# ML estimates for materials that may not exist (not simulated directly)

We ran ML-r²SCAN on monoclinic YbP<sub>5</sub>O<sub>14</sub> (C2/c, No. 15) and found that its estimated VBM–CBM gap is 1.05 eV.

When tetragonal Sm<sub>6</sub>Mg<sub>3</sub>Zn<sub>3</sub>N<sub>2</sub> (P4mm, No. 99) is calculated with ML-r2SCAN+rVV10 (remark: 4f levels left out), the estimated VBM–CBM gap is 0.00 eV.